Surrogate-model predictions

[ML-r2SCAN+rVV10] hexagonal magnesium diboride (10-10)/hexagonal Nb2AlC (10-10) interface: interfacial work of separation = 3.74 J m⁻²
[ML-r2SCAN+rVV10] cubic scandium antimonide (100)/tetragonal Cu2CdGeTe4 (110) interface (remark: this method failed a lab check: work of separation): interfacial work of separation = 0.66 J m⁻²
[ML-r2SCAN+rVV10] orthorhombic Cr3C (010)/monoclinic tantalum diarsenide (20-1) interface: interfacial work of separation = 4.18 J m⁻²
[ML-r2SCAN+rVV10] rhombohedral NaHoS2 (0001)/rhombohedral KPrTe2 (0001) interface: interfacial work of separation = 0.81 J m⁻²
[ML-r2SCAN+rVV10] Pca21 ZrO2(100) on I-43d Bi4Ge3O12(110): interfacial work of separation = 1.31 J m⁻²
[ML-r2SCAN+rVV10] cubic Ir3Ge7 (110)/tetragonal copper gallium telluride (110) interface (remark: this method failed a lab check: work of separation): interfacial work of separation = 1.49 J m⁻²
[ML-r2SCAN+rVV10] monoclinic indium germanate (110)/tetragonal magnesium fluoride (100) interface: interfacial work of separation = 0.79 J m⁻²
[ML-r2SCAN+rVV10] tetragonal Nb3Si2 (100)/hexagonal yttrium diboride (10-11) interface: interfacial work of separation = 3.21 J m⁻²
[ML-r2SCAN+rVV10] hexagonal Ti2GaN (0001)/cubic YAg (110) interface: interfacial work of separation = 3.03 J m⁻²
[ML-r2SCAN+rVV10] cubic Sc3InN (111)/hexagonal hafnium (0001) interface: interfacial work of separation = 4.13 J m⁻²
[ML-r2SCAN+rVV10] I4/mmm TiGa3(112) on R-3m Sb2Te3(0001) (remark: this method failed a lab check: work of separation): interfacial work of separation = 0.77 J m⁻²
[ML-r2SCAN+rVV10] tetragonal Cr5B3 (001)/tetragonal dimolybdenum boride (001) interface: interfacial work of separation = 7.34 J m⁻²
[ML-r2SCAN+rVV10] cubic YRh2 (111)/cubic thorium (111) interface: interfacial work of separation = 3.48 J m⁻²
[ML-r2SCAN+rVV10] tetragonal Ba2ZrO4 (001)/tetragonal thallium indium ditelluride (110) interface: interfacial work of separation = 0.42 J m⁻²
[ML-r2SCAN+rVV10] rhombohedral Bi3Se4 (0001)/hexagonal vanadium phosphide (10-10) interface: interfacial work of separation = 1.42 J m⁻²
[ML-r2SCAN+rVV10] hexagonal ZrNi3 (0001)/hexagonal molybdenum diselenide (0001) interface (remark: this method failed a lab check: work of separation): interfacial work of separation = 1.12 J m⁻²
[ML-r2SCAN+rVV10] Pm-3m SrTl(110) on Fm-3m HoS(100): interfacial work of separation = 1.04 J m⁻²
[ML-r2SCAN+rVV10] Fd-3m LiZn(111) on Pmmn Cu3Al(001): interfacial work of separation = 1.91 J m⁻²
[ML-r2SCAN+rVV10] P63/mmc Cr2AlC(0001) on I-42d MgSiAs2(001) (remark: this method failed a lab check: work of separation): interfacial work of separation = 3.21 J m⁻²
[ML-r2SCAN+rVV10] tetragonal diplatinum silicide (100)/cubic diiridium phosphide (100) interface: interfacial work of separation = 4.24 J m⁻²
[ML-r2SCAN+rVV10] cubic MgCu2 (100)/tetragonal PdHg (111) interface: interfacial work of separation = 2.73 J m⁻²
[ML-r2SCAN+rVV10] cubic silver bromide (100)/tetragonal SmSF (001) interface: interfacial work of separation = 0.85 J m⁻²
[ML-r2SCAN+rVV10] cubic ThRh3 (110)/cubic PaIr3 (110) interface: interfacial work of separation = 5.88 J m⁻²
[ML-r2SCAN+rVV10] orthorhombic FeAl3Si2 (100)/tetragonal yttrium disilicide (101) interface: interfacial work of separation = 1.99 J m⁻²
[ML-r2SCAN+rVV10] Pt(111) on Ta2Si(112) (CuAl2 structure) (remark: this method has passed no lab check, and failed one on pairs that react): interfacial work of separation = 4.86 J m⁻²
[ML-r2SCAN+rVV10] orthorhombic Cu2SnTe3 (121)/cubic SrPd2 (111) interface: interfacial work of separation = 2.09 J m⁻²
[ML-r2SCAN+rVV10] cubic aluminum (100)/monoclinic molybdenum dioxide (010) interface: interfacial work of separation = 2.46 J m⁻²
[ML-r2SCAN+rVV10] I4/mcm Ta2B(101) on P21/m HfTe3(001): interfacial work of separation = 2.17 J m⁻²
[ML-r2SCAN+rVV10] cubic vanadium (111)/orthorhombic dicobalt silicide (001) interface: interfacial work of separation = 5.61 J m⁻²
[ML-r2SCAN+rVV10] hexagonal niobium nitride (10-11)/hexagonal cobalt (10-11) interface: interfacial work of separation = 4.01 J m⁻²
[ML-r2SCAN+rVV10] Ca(111) on V2O5(001) (shcherbinaite structure) (remark: this method failed a lab check: a work of adhesion's change between two substrates): interfacial work of separation = 3.49 J m⁻²
[ML-r2SCAN+rVV10] Fm-3m Pd(100) on Pnma SrSnO3(001) (remark: this method failed a lab check: work of separation): interfacial work of separation = 1.76 J m⁻²